| formula | space group | theory | remark | result |
|---|---|---|---|---|
| hexagonal BN (0001)/orthorhombic In4Te3 (010) interface | - | ML-r²SCAN+rVV10 with HSE06 band edges | - | valence offset (film less substrate) -2.37 eV |
| tetragonal MgGa | I4/mmm, tetragonal | ML-r2SCAN | - | shear modulus 26.2 GPa |
| VNi3 contact to GaAs (110) | - | ML-r2SCAN | - | interface energy 0.99 J/m² |
| tetragonal Mg2ZrNi6B4 | I4_1/amd, tetragonal | ML-r2SCAN | without LO-TO splitting | highest zone-center phonon 683 cm⁻¹ |